Calculated results with some random noise added

At the approximate DFT-HSE06 level, the Re–O complex (Re_Mo–O_S) in 2H-MoS2 [#194] (remark: the donor level of Re_Mo is probably too deep) shows a pairing energy (energy released on pairing) for (O_S–Re_Mo) (q = +1) from O_S (q = 0) + Re_Mo (q = +1) of -0.02 eV. At the approximate DFT-HSE06 level, S on As's site next to S on As's site in CuAu-I ordered InGaAs2 [P-4m2] (an ordered alloy) shows a pairing energy (energy released on pairing) for (S_As–S_As) (q = +2) from S_As (q = +1) + S_As (q = +1) of 0.09 eV. According to approximate DFT-HSE06, the Zn–Be complex (Zn_Al–Be_Al) in wurtzite AlN [#186] has an acceptor level (0/−) above E_v of 1.25 eV. According to approximate DFT-HSE06, F on O's site next to a vacancy of O in wurtzite ZnO [P63mc] has a transition level (3+/+) above E_v of 1.48 eV. At the approximate DFT-HSE06 level, the C–C complex (C_O–C_O) in β-Ga2O3 [#12] shows a transition level (+/−) above E_v of 2.31 eV. According to approximate DFT-HSE06, Nb on Hf's site next to Sn on Hf's site in monoclinic HfO2 [P21/c] has a pairing energy (energy released on pairing) for (Nb_Hf–Sn_Hf) (q = 0) from Nb_Hf (q = 0) + Sn_Hf (q = 0) of -0.06 eV. According to approximate DFT-HSE06, the Pt–Bi complex (Pt_Si–Bi_Si) in diamond cubic Si [#227] (remark: Bi_Si–Pt_Si(-1) has rearranged away from the named sites; Bi_Si–Pt_Si(-2) has rearranged away from the named sites; at or just beyond a band edge in HSE06) has a double acceptor level (−/2−) below E_c of -0.29 eV. At the approximate DFT-HSE06 level, the W–Al complex (W_Hf–Al_Zr) in monoclinic HfZrO4 [#7] (an ordered alloy) shows a pairing energy (energy released on pairing) for (Al_Zr–W_Hf) (q = +1) from Al_Zr (q = -1) + W_Hf (q = +2) of 0.71 eV. According to approximate DFT-HSE06, diffusion of interstitial Li in zinc-blende ZnS [#216] (charge state +1) has a barrier to long-range migration in three dimensions of 0.48 eV. According to approximate DFT-r2SCAN, Cl migration by the interstitial mechanism in Y3Al5O12 [Ia-3d] (garnet, charge -1) (remark: In r2SCAN a form with the displaced host atom further from the guest, or the host further rearranged, lies up to 0.7 eV below the lowest compact form) has a migration energy barrier along the [1 -1 1] direction of 1.49 eV. At the approximate DFT-HSE06 level, the Be–P complex (Be_i–P_N) in wurtzite GaN [#186] shows a pairing energy (energy released on pairing) for (P_N–Be_i) (q = +2) from P_N (q = 0) + Be_i (q = +2) of 0.66 eV. At the approximate DFT-HSE06 level, the O–B complex (O_i–B_Si) in β-Si3N4 (remark: the host may rearrange around B_Si–O_i(-3); B_Si–O_i can rearrange into a lower defect; the host may rearrange around O_i(-2)) shows a pairing energy (energy released on pairing) for (B_Si–O_i) (q = -3) from B_Si (q = -1) + O_i (q = -2) of -0.66 eV. According to approximate DFT-HSE06, the vacancy–B complex (V_O–B_Si) in orthorhombic Si2N2O [#36] has an acceptor level (0/−) above E_v of 3.66 eV. At the approximate DFT-HSE06 level, the Zr–Zn complex (Zr_Al–Zn_Al) in sapphire (Al2O3) shows a double donor level (2+/+) above E_v of 0.43 eV. According to approximate DFT-HSE06, N on C's site next to a vacancy of C in 3C-SiC [F-43m] has a pairing energy (energy released on pairing) for E_F = E_v + E_g/2 of -0.82 eV. According to approximate DFT-r2SCAN, diffusion of interstitial Sb in zinc-blende InP [#216] (charge state +3) has a barrier to long-range migration in three dimensions of 1.4 eV. According to approximate DFT-r2SCAN, W migration by the interstitial mechanism in ZnTe [F-43m] (zinc-blende, charge 0, unpaired electrons: 4) (remark: The search reached its limit of time before it had tried every likely hop, so a lower path is likelier than usual) has a barrier to long-range migration in three dimensions of 0.71 eV. At the approximate DFT-HSE06 level, the H–Ga complex (H_i–Ga_Si) in alpha-quartz SiO2 shows a pairing energy (energy released on pairing) for (Ga_Si–H_i) (q = -2) from Ga_Si (q = -1) + H_i (q = -1) of -0.96 eV. At the approximate DFT-HSE06 level, Al on C's site next to N on C's site in C [Fd-3m] shows a pairing energy (energy released on pairing) for (Al_C–N_C) (q = -1) from Al_C (q = -1) + N_C (q = 0) of 1.74 eV. According to approximate DFT-HSE06, the As–Al complex (As_Ge–Al_Ge) in rutile GeO2 has a pairing energy (energy released on pairing) for neutral pair from neutral constituents of 3.88 eV. According to approximate DFT-r2SCAN, diffusion of interstitial Ni in zinc-blende GaAs [#216] (charge state +1, unpaired electrons: 1) has a barrier to long-range migration in three dimensions of 0.46 eV. According to approximate DFT-HSE06, Hf on Al's site next to Mg on Al's site in rhombohedral LaAlO3 [R-3c] has a pairing energy (energy released on pairing) for (Hf_Al–Mg_Al) (q = 0) from Hf_Al (q = +1) + Mg_Al (q = -1) of -0.08 eV. According to approximate DFT-HSE06, an oxygen divacancy (V_O–V_O) in m-ZrO2 (remark: at or just beyond a band edge in HSE06) has a triple acceptor level (2−/3−) above E_v of 5.5 eV. According to approximate DFT-HSE06, the vacancy–C complex (V_B–C_B) in hexagonal BN has an acceptor level (0/−) above E_v of 2.34 eV. According to approximate DFT-HSE06, a vacancy of Be next to a vacancy of Be in wurtzite BeO [P63mc] (remark: v_Be–v_Be can rearrange into a lower defect) has a double acceptor level (−/2−) above E_v of 2.48 eV. According to approximate DFT-HSE06, the F–Li complex (F_i–Li_Zn) in monoclinic InGaZnO4 [#10] (an ordered alloy) (remark: Li_Zn–F_i(0) can rearrange into a lower defect; Li_Zn–F_i can rearrange into a lower defect) has an acceptor level (0/−) below E_c of 1.97 eV. According to approximate DFT-r2SCAN, diffusion of interstitial C in fluorite-type CoSi2 [#225] (remark: The final single points moved r2SCAN's barrier by -0.31 eV, so it depends on the k-points, or on which electronic state a run finds; In r2SCAN a form with the displaced host atom further from the guest, or the host further rearranged, lies up to 0.5 eV below the lowest compact form) has a migration barrier at least along [0 1 1] of 0.88 eV. At the approximate DFT-HSE06 level, the Si–As complex (Si_B–As_B) in c-BAs shows a pairing energy (energy released on pairing) for (As_B–Si_B) (q = +3) from As_B (q = +2) + Si_B (q = +1) of -0.76 eV. According to approximate DFT-r2SCAN, diffusion of interstitial As in rock-salt MgO [#225] (charge state +3) has a barrier to long-range migration in three dimensions of 2.07 eV. At the approximate DFT-r2SCAN level, Ni migration by the interstitial mechanism in TiO2 [P42/mnm] (rutile, charge +2, unpaired electrons: 2) (remark: By the program's test, r2SCAN's top is a crossing of two electronic states, and not a smooth saddle) shows a migration energy barrier along the [0 0 1] direction of 1.16 eV.